Estimated by a model fitted to DFT

Formula	Space group	Case	Method	Remark	Result
zincblende gallium monophosphide	#216	interstitial Cl complexed with an Al substitutional on Ga	estimated HSE06	-	association energy for neutral pair from neutral constituents (positive means attraction) 0.3 eV
α-quartz SiO2	P3221	vacancy of Si next to interstitial Na	ML-predicted HSE06	shallow levels aren't counted	(1−/2−) level relative to the valence band maximum 4.41 eV
α-aluminum(III) oxide	-	interstitial Ni complexed with a Sc substitutional on Al	ML-predicted HSE06	-	association energy for (Sc_Al-Niᵢ)¹⁻ formed from Sc_Al⁰ + Niᵢ¹⁻ (positive means attraction) 1.02 eV
3C-carborundum	-	interstitial F complexed with a S substitutional on C	ML-HSE06	-	association energy for neutral pair from neutral constituents (positive means attraction) 3.34 eV